Mg2V2InBiO10 (P3m1) by ML-r²SCAN => hole polaron binding 312 meV
PdAgSi (P4/nmm) by ML-r²SCAN => least unscreened plasma energy over polarisations 5.51 eV
Rb5InO4 (Pmmn) by ML-r²SCAN => electron density of states mass 0.42 m_e
MgTiNi2Bi2 (I-42d) by ML-r2SCAN shifted to the HSE06 gap + SOC => refractive index at long wavelengths 5.09
In5Bi2Au3 (P4/mmm) by ML-r²SCAN => vibrational free energy (200 K) -36.9 meV/atom
Sr22In3Ni14Ag7 (Pmm2) by ML-r²SCAN => daylight through a 10 nm film 36.4 %
Ca2TcZnN (P4/mmm) by ML-r²SCAN => states at Fermi level 0.437 per eV per atom
WVAl6 (P4/mmm) by ML-r²SCAN => reflectance (dip in reflectance) 49.0 %
BiSb3As4Ir4 (Cc) by ML-r²SCAN => r2SCAN gap without the coupling 0.42 eV
RuSn2 (I4/mcm) by ML-r²SCAN => permittivity at 633 nm (ε1) 1.7
Mn2Nb2C3 (C2/m) by ML-r²SCAN => Poisson ratio 0.235
Cu2Ti2O5 (C2) by ML-r²SCAN => hole mass (along c) 6.0 m_e